These calculated values have been blurred a little, so none is exact

monoclinic ZrO2, complex of a Ge_Zr substitution and substitutional Ti on the Zr sublattice by approximate HSE06 (remark: the host may rearrange around Ge_Zr–Ti_Zr(+2)) → transition level for +2/+1 relative to the VBM -0.35 eV
quartz-type GeO2, P on Ge's site next to P on Ge's site by approximate HSE06 (remark: the host may rearrange around P_Ge–P_Ge(0)) → +2/0 level relative to the VBM 4 eV
A-type La2O3, 1NN complex of a vacancy left by a missing La atom with the V_O defect by approximate HSE06 → thermodynamic -1/-2 level above the valence band 4.44 eV
zinc-blende GaSb, nearest-neighbor pair of a V_Sb vacancy and a vacancy on the gallium site by approximate HSE06 → (0/-2) level measured from the valence band maximum 0.15 eV
sinoite (Si2N2O), P_Si-H_i complex by approximate HSE06 → ε(0/-2) referenced to the valence band edge 5.31 eV
monoclinic HfO2 [P21/c], Sr in place of one Hf atom beside Nb substituting for Hf by approximate HSE06 → (-2/-3) level measured from the valence band maximum 4.99 eV
α-Al2O3, one C atom in place of a host Al atom directly beside substitutional Ca on the Al site by approximate HSE06 → 0/-1 level relative to the VBM 5.21 eV
4H-SiC [P63mc], F on C's site next to P on Si's site by approximate HSE06 → transition level above valence band (+1/0) 2.44 eV